Rough figures, taken from calculations and perturbed at random

Formula	Space group	System	Method	Remark	Result
orthorhombic HfO<sub>2</sub> (hafnium oxide)	Pca2<sub>1</sub>	H<sub>i</sub>–Ti<sub>Hf</sub> pair	approximate HSE06 hybrid DFT	-	binding energy of the complex (Ti<sub>Hf</sub><sup>-</sup> + H<sub>i</sub><sup>+</sup> ⇌ (Ti<sub>Hf</sub>-H<sub>i</sub>)<sup>0</sup>, > 0 is attractive) 0.53 eV
Si (silicon)	-	O<sub>i</sub>–B<sub>Si</sub> pair	approximate HSE06 hybrid DFT	-	binding energy of the complex (neutral pair from neutral constituents, > 0 is attractive) 0.58 eV
GaN (gallium nitride)	-	V<sub>Ga</sub>–P<sub>N</sub> pair	approximate HSE06 hybrid DFT	P_N–v_Ga can rearrange into a lower defect	binding energy of the complex (P<sub>N</sub><sup>0</sup> + V<sub>Ga</sub><sup>3-</sup> ⇌ (P<sub>N</sub>-V<sub>Ga</sub>)<sup>3-</sup>, > 0 is attractive) 1.38 eV
α-alumina	-	Ge<sub>Al</sub>–Ge<sub>Al</sub> pair	approximate HSE06 hybrid DFT	-	binding energy of the complex (neutral pair from neutral constituents, > 0 is attractive) 1.58 eV
beta-gallium oxide	C2/m	Ti<sub>Ga</sub>–Be<sub>Ga</sub> pair	approximate HSE06 hybrid DFT	the host may rearrange around Be_Ga–Ti_Ga(+2)	E<sub>c</sub> − ε(+/2+) 3.8 eV